Estimated by a model fitted to DFT

## rutile TiO2, complex of a P atom occupying a Ti site and interstitial Be
surrogate HSE06 results
E_B (neutral): 0.71 eV

## hafnon, HfSiO4, B_Si-Cu_Hf pair
ML-HSE06 results
defect-pair binding energy for B_Si(-1) + Cu_Hf(-3) → B_Si–Cu_Hf(-4): -0.83 eV

## cubic CaF2, Ba at a Ca site paired with W replacing a Ca atom
surrogate HSE06 results
energy lowering upon pairing, Ba_Ca(0) + W_Ca(-3) → Ba_Ca–W_Ca(-3): 0.32 eV

## cubic diamond (C), Ge_C-Ni_i pair
estimated HSE06 results
binding energy associated with Ge_C(0) + Ni_i(0) → Ge_C–Ni_i(0): 0.24 eV

## c-BN, Si-on-B substitution paired with a single Cl atom replacing N at nearest-neighbour distance
ML-estimated HSE06 results
complex binding energy for total charge -1: 1.99 eV

## o-HfO2 (space group Pca21), Sn at a site normally held by Hf paired with substitutional Se on the O site at nearest-neighbour distance
ML-estimated HSE06 results
binding energy (attraction positive) for Se_O(-1) + Sn_Hf(-2) → Se_O–Sn_Hf(-3): 0.52 eV

## zinc-blende GaAs, interstitial F with the Be_Ga substitutional defect as its nearest neighbour
estimated HSE06 results
neutral complex dissociation energy: 1.03 eV

## monoclinic ZrO2 (space group P21/c), complex of Ti substituting for Zr and Ti at a Zr site
surrogate HSE06 results
stabilization energy of the pair in Ti_Zr(0) + Ti_Zr(0) → Ti_Zr–Ti_Zr(0): 0.11 eV

## α-Al2O3, W_Al-Y_Al complex
estimated HSE06 results
charge-neutral pair binding energy: 0.21 eV

## β-Ga2O3, Mg on Ga's site next to Y on Ga's site
surrogate HSE06 results
pair binding energy at total charge 0: 0.1 eV

## 4H-SiC, interstitial Co atom adjacent to the Cu interstitial
ML-predicted HSE06 results
pair binding energy at total charge +2: -0.05 eV

## wurtzite ZnO (space group P63mc), C on O's site next to Li on Zn's site
ML-estimated HSE06 results
binding energy with pair and constituents neutral: 1.58 eV

## wurtzite GaN (space group P63mc), single H interstitial paired with Sr substituting for Ga at nearest-neighbour distance
estimated HSE06 results
charge-neutral pair binding energy: 4.02 eV

## silicon, chromium atom at an interstitial site beside a silver atom occupying a silicon site
ML-predicted HSE06 results
equilibrium binding energy at the conduction band's bottom: 1.63 eV

## InGaZnO4 (space group P2/m), Al at a site normally held by Ga and Si occupying one O site side by side, an ordered alloy
ML-HSE06 results
neutral binding energy: -0.02 eV

## hexagonal La2O3 (space group P-3m1), Be on the La sublattice as a nearest neighbour of the Zr_La substitutional defect
ML-HSE06 results
binding energy (positive if they attract) (between neutral defects): 4.16 eV

## diamond-cubic Ge, substitutional B on the Ge sublattice paired with a Cl atom at an interstitial site
ML-estimated HSE06 results
binding energy (positive if they attract) (B_Ge(-1) + Cl_i(+1) → B_Ge–Cl_i(0)): 0.67 eV

## C-type Y2O3, substitutional Mg on the Y site and the O_i defect on neighbouring sites
ML-HSE06 results
binding energy (positive if they attract) (Mg_Y(0) + O_i(+1) → Mg_Y–O_i(+1)): 1.2 eV

## HfZrO4 (space group Pc), Y at a site normally held by Hf immediately neighbouring one Cd atom in place of a host Hf atom, an ordered alloy
ML-estimated HSE06 results
complex binding energy for total charge -1: 0.39 eV

## cubic BAs (space group F-43m), Mo_B-V_As pair
ML-estimated HSE06 results
energy gain upon Mo_B(+1) + v_As(-1) → Mo_B–v_As(0): 3.18 eV

## rock-salt MgO, C on O's site next to Na on Mg's site
ML-HSE06 results
binding energy (attraction positive) for C_O(+1) + Na_Mg(-1) → C_O–Na_Mg(0): 0.84 eV

## bixbyite In2O3 (space group Ia-3), Ge_In-S_O pair
surrogate HSE06 results
binding energy in the neutral charge state: 0.36 eV

## α-quartz SiO2, single Sc atom replacing Si directly beside S occupying one O site
ML-predicted HSE06 results
reaction energy gain for S_O(+1) + Sc_Si(-1) → S_O–Sc_Si(0): 2.05 eV

## zinc-blende CdTe, B_Cd substitutional defect and a single Cd vacancy side by side
ML-estimated HSE06 results
binding energy, neutral complex from neutral partners: 1.32 eV